Surrogate-model predictions

bulk 2H-WSe2, Mg_W-V_W pair / estimated HSE06 (remark: shallow levels aren't counted) / 0/-1 ionization level above the VBM: 0.61 eV
diamond, complex of Se on the C site and interstitial H / ML-HSE06 / equilibrium binding energy at the conduction band's bottom: 0.77 eV
β-Ga2O3, Si substituting for O next to a Li atom at an interstitial site / ML-estimated HSE06 (remark: shallow levels aren't counted) / transition level above valence band (+3/+1): 2.12 eV
α-quartz SiO2 in P3221, nearest-neighbour configuration of Re on the Si sublattice and F on the O sublattice / ML-estimated HSE06 / energy gain upon F_O(+1) + Re_Si(0) → F_O–Re_Si(+1): 1.08 eV